Surrogate-model predictions for known or invented materials.

Formula; Symmetry; System; Method; Energy to exchange two nearby atoms [eV]
In2Te3Se9S3; P-1; paired In-on-Te and Te-on-In antisites, charge: 0; ML-r2SCAN meta-GGA; 0.78
Sr3Al2Sn2; Immm; paired Al-on-Sn and Sn-on-Al antisites, charge: 0; ML-r2SCAN meta-GGA; 0.66